Zn2SeS (space group P-4m2), Se on S's site, in the growth that favours it most; ML-r²SCAN with HSE06 band edges (remark: further charges may be stable); formation energy (E_F = E_g/2) -0.04 eV
glassy Se-Ge-As (31 at.% Ge and 11 at.% As, balance Se); ML-r²SCAN+D3 (remark: a learned potential made the glass); estimated band gap (tail states excluded) 1.59 eV
Nb2O5(001) (C2/c) covered by HfC(100) (Fm-3m); ML-r²SCAN+rVV10 with HSE06 band edges (remark: this method failed a lab check); n-type SBH 0.53 eV
CaScAl4 (space group No. 216); ML-DFT (r2SCAN); B_0 75 GPa
MgMnCr2Sb4 (space group No. 82); ML-DFT (r2SCAN); estimated energy gap 0.00 eV
Ir in Al at 400 K; ML-DFT (r2SCAN); free energy change per solute atom on segregation from the bulk to grain boundaries -0.63 eV
Y18MnMo5O36 (space group No. 1); ML-r²SCAN+U; conduction-band effective mass 12.7 m_e
DyAg2BiO4 (space group No. 15); ML-DFT (r2SCAN) (remark: without LO-TO splitting); highest optical phonon frequency at Γ 590 1/cm